Estimates from a network trained on simulations for real and hypothetical materials (not calculations)

B2Nb3 (P4/mbm), (301) slab by an ML model of the study of adsorption in HSE06 (starting from r²SCAN+rVV10's structures) => E_ads(H) from HSE06 -1.22 eV
AlO6PbPt (P3m1), (0001) slab by ML-RPBE => DFT-RPBE adsorption energy E_ads of H -2.15 eV
PdRuB (P-62m), (11-21) surface by ML-r2SCAN => hydrogen adsorption energy calculated with the r²SCAN functional -0.68 eV
PdPt2 (Immm), (110) slab by ML-RPBE => DFT-RPBE adsorption energy E_ads of O 1.45 eV
Fe12Mn3Re23Si15 (Fm-3m), (111) slab by ML-r2SCAN => hydrogen adsorption energy calculated with the r²SCAN functional -0.86 eV
Ca3In7Mg14NRu7 (Cmmm), (110) slab by an ML model of the study of adsorption in HSE06+D4 (starting from r²SCAN's structures) => E_ads(H) from HSE06+D4 -0.90 eV
Ag8AlGa2Sr14 (Fd-3m), (210) slab by ML-RPBE => DFT-RPBE adsorption energy E_ads of O -2.25 eV
perovskite CaHfS3, (100) slab by an ML model of the study of adsorption in HSE06+D4 (starting from r²SCAN's structures) => E_ads(F) from HSE06+D4 0.02 eV
Si5SrY3 (Cmcm), (001) slab by an ML model of the study of adsorption in HSE06 (starting from r²SCAN's structures) => H2O adsorption energy (HSE06) -0.76 eV
Fe2Ge2La (I4/mmm), (001) slab by ML-r2SCAN => ΔE_HCOO* (r2SCAN) -3.33 eV
Cu4Pd9 (Pmmn), (100) slab by an ML model of the study of adsorption in HSE06+D4 (starting from r²SCAN's structures) => E_ads(O) from HSE06+D4 1.11 eV
CdCuMgPtSe2 (Cc), (010) slab by ML-r2SCAN => hydrogen adsorption energy calculated with the r²SCAN functional -0.13 eV